ML estimates.

With ML-r²SCAN, we obtain for Y5MnRh4 in R-3m, rhombohedral a C33 of 147 GPa.

With ML-r²SCAN, we obtain for Ga3Ag3RhAu in I4/m a C33 of 141 GPa.

With ML-r²SCAN, we obtain for HfZrCr4 in F222 a C33 of 165 GPa.

With ML-r2SCAN+U, we obtain for SrCa5Mn4Ga2O16 in Pm, monoclinic a C33 of 250 GPa.

With ML-r²SCAN, we obtain for SrPdBeIn5 in Imm2, orthorhombic a C33 of 97 GPa.

With ML-r²SCAN, we obtain for YAg4Ga2 in Cm, monoclinic a C33 of 131 GPa.

Calculations on La4CoOS6 in P6_3mc, hexagonal with ML-r²SCAN yield a C33 of 115 GPa.

Calculations on BiYV2O8 in P-3m1, trigonal with ML-r²SCAN yield a C33 of 147 GPa.

With ML-r²SCAN, we obtain for Ga7Co in I4/mmm, tetragonal a C33 of 121 GPa.

With ML-r²SCAN, we obtain for LaY(AsO4)2 in I-4 a C33 of 208 GPa.

Calculations on HfTi3VN4 in R3 with ML-r²SCAN yield a C33 of 440 GPa.

Calculations on NiAlO3 in P-1 with ML-r2SCAN+U yield a C33 of 390 GPa.

With ML-r²SCAN, we obtain for Mg5Sc8NbCu6Ru4 in Pmn21 a C33 of 137 GPa.

Calculations on KCuIn2S4 in R3m with ML-r2SCAN+rVV10 yield a C33 of 82 GPa.

Calculations on PtRh2P2 in I4/mmm, tetragonal with ML-r²SCAN yield a C33 of 375 GPa.

With ML-r²SCAN, we obtain for Al2NiPd5Pt4 in P-3m1, trigonal a C33 of 311 GPa.

Calculations on YCr2Rh2 in P-1, triclinic with ML-r²SCAN yield a C33 of 196 GPa.

Calculations on CuPt2O5 in C2/c with ML-r²SCAN yield a C33 of 292 GPa.

With ML-r²SCAN, we obtain for SrBi(FeO3)2 in C2/c, monoclinic a C33 of 143 GPa.

With ML-r²SCAN, we obtain for Sr3La2N4 in C2/m, monoclinic a C33 of 98 GPa.

Calculations on Ca4Zn3Ge in R-3m, rhombohedral with ML-r²SCAN yield a C33 of 84 GPa.

Calculations on TiMn3Ga2C2 in P3m1, trigonal with ML-r²SCAN yield a C33 of 291 GPa.

With ML-r²SCAN, we obtain for Y2PtRh3Ge4 in P-4m2 a C33 of 222 GPa.

Calculations on Na2ZrMo3O12 in C2/c, monoclinic with ML-r²SCAN yield a C33 of 108 GPa.